Compound & Symmetry & Functional & Result \\
\hline
TiV2O4 & Pnma & ML-r2SCAN+U & hole mass 10.3 m0 \\
Cd3TeS2 & Immm & ML-HSE06 with spin-orbit coupling where it matters, averaged at 300 K, over all directions & HSE06 mean hole effective mass m_h* 0.40 m0 \\
B5H5CuClN3O & C2/c & ML-r2SCAN+rVV10 & hole mass 8.0 m0 \\
C10H8Au3I3N2S & P-1 & ML-r2SCAN+rVV10 & hole mass 2.08 m0 \\
Ac2ScVO6 & P21/c & ML-r2SCAN+U & hole mass 10.9 m0 \\
Ca2OTe & P4/nmm & ML-r2SCAN+rVV10 & hole mass 0.70 m0 \\
BeCdGa4Bi4S14 & P-3m1 & ML-r2SCAN+rVV10 & hole mass 1.57 m0 \\
KBaMnO4 & Pnma & ML-r2SCAN+U & hole mass 4.5 m0 \\
Li(NH3)Br & Cmc21 & ML-r2SCAN+rVV10 & hole mass 2.70 m0 \\
Rb2MoI2Br4 & C2/m & ML-r2SCAN+U+rVV10 & hole mass 1.75 m0 \\
Pb2CrPuBr8 & P2/m & ML-r2SCAN+rVV10 & hole mass 3.6 m0 \\
K4W2I5Cl5O & P-43n & ML-r2SCAN+U & hole mass 4.0 m0 \\
C7H7CeN2O8 & P-1 & ML-r2SCAN+rVV10 & hole mass 31.4 m0 \\
Lu6CdSnO12 & R3 & ML-r2SCAN & hole mass 4.9 m0 \\
C14H13BrF4N2O & P-1 & ML-r2SCAN+rVV10 & hole mass 11.5 m0 \\
BeCrInTe3 & P21/m & ML-r2SCAN+rVV10 & hole mass 0.41 m0 \\